Estimates for ideal, clean interfaces

Calculations on orthorhombic Ni3B(010) covered by hexagonal WC(11-20) with ML-predicted r²SCAN+rVV10 yield an ideal work of separation (W_sep) of 4.94 J/m².
Calculations on orthorhombic ZrSi(010) covered by cubic NiMnSb(111) with ML-predicted r²SCAN+rVV10 yield an ideal work of separation (W_sep) of 2.74 J/m².
Calculations on rutile RuO2(110) covered by orthorhombic YGe3(010) with ML-predicted r²SCAN+rVV10 yield an ideal work of separation (W_sep) of 3.5 J/m².
With ML-predicted r²SCAN+rVV10, we obtain for rutile IrO2(110) covered by orthorhombic LaRh(010) an ideal work of separation (W_sep) of 3.27 J/m².
Calculations on monoclinic Ga4GeO8(001) covered by orthorhombic NiSi(111) with ML-predicted r²SCAN+rVV10 (remark: this method failed a lab check: work of separation) yield an ideal work of separation (W_sep) of 2.18 J/m².
With ML-predicted r²SCAN+rVV10, we obtain for bcc Na(111) covered by Cu3Au-type PaIr3(111) an ideal work of separation (W_sep) of 1.86 J/m².
Calculations on orthorhombic Cs2P3(100) covered by hexagonal Ti5Si3(10-10) with ML-predicted r²SCAN+rVV10 (remark: this method failed a lab check: work of separation) yield an ideal work of separation (W_sep) of 1.24 J/m².
Calculations on tetragonal BaNb4O6(001) covered by hexagonal PtSn(10-11) with ML-predicted r²SCAN+rVV10 yield an ideal work of separation (W_sep) of 1.38 J/m².
With ML-predicted r²SCAN+rVV10, we obtain for orthorhombic P2O5(100) covered by cubic SrTe(100) an ideal work of separation (W_sep) of 0.39 J/m².
With ML-predicted r²SCAN+rVV10, we obtain for rhombohedral InBO3(10-14) covered by tetragonal CdAs2(100) an ideal work of separation (W_sep) of 0.81 J/m².
Calculations on R-3m B6P(01-12) on P-62m SrP(10-10) with ML-predicted r²SCAN+rVV10 yield an ideal work of separation (W_sep) of 1.7 J/m².
Calculations on trigonal HfTe2(0001) covered by rhombohedral Bi(01-12) with ML-predicted r²SCAN+rVV10 yield an ideal work of separation (W_sep) of 0.29 J/m².
With ML-predicted r²SCAN+rVV10, we obtain for delafossite PtCoO2(0001) covered by hexagonal LaZn5(11-21) an ideal work of separation (W_sep) of 4.89 J/m².
With ML-predicted r²SCAN+rVV10, we obtain for orthorhombic FeAl6(100) covered by CsCl-type TbZn(110) an ideal work of separation (W_sep) of 2.35 J/m².
Calculations on cubic BaMoO3(110) covered by cubic TaC(100) with ML-predicted r²SCAN+rVV10 yield an ideal work of separation (W_sep) of 1.17 J/m².
Calculations on P4/mmm MnAl(001) on P-62m TaN(11-20) with ML-predicted r²SCAN+rVV10 yield an ideal work of separation (W_sep) of 3.51 J/m².